Predictions of a model fitted to DFT for materials that may not exist.

When Li on the Ca site in trigonal Ca₆N₃HI₂ (space group P-3m1, no. 164) (in the growth limit that most favours this defect) is calculated with ML-r2SCAN with HSE06 band edges (remark: further charges may be stable), the formation energy for EF in the middle of the band gap is 1.17 eV. We ran ML-r2SCAN+rVV10 on orthorhombic TlBr₂ (space group Pbca, no. 61) (remark: without LO-TO splitting) and found that its highest Γ-point phonon frequency is 193 cm⁻¹. We ran ML-r2SCAN+rVV10 with HSE06 band edges on ZnAl₂Se₄(100) grown on Dy₂O₃(110) (remark: 4f levels left out) and found that its valence-band offset (ZnAl₂Se₄ minus Dy₂O₃) is -0.85 eV. When cubic Pd₄MoO₅ (space group Fm-3m, no. 225) is calculated with ML-r2SCAN+U, the elastic shear modulus is 33.9 GPa.